Surrogate-model predictions

| crystal | symmetry | case | functional | remark | CBM-referenced depth of ε(+2/+1) [eV] |
|---|---|---|---|---|---|
| InGaZnO4 | P2/m | complex of a vacancy left by a missing O atom and a single Fe atom replacing Ga at nearest-neighbour separation, an ordered alloy | estimated HSE06 | shallow levels aren't counted | 1.21 |